Learned estimates of DFT results for known or invented materials (not simulated directly)

ML-r²SCAN run on amorphous SiO2/HfO2 with an oxide layer of 75% Pa and 25% W (remark: a learned potential made the glass; this method failed a lab check; the HfO2 is largely crystalline) finished: change in threshold voltage = -0.237 V
ML-HSE06 run on ordered Al₂CSe₀.₅S₀.₅ (I4̄), Eu incorporated on the Al sublattice (EuAl) (remark: further charges may be stable) finished: (+/0) donor level above the valence band = 0.61 eV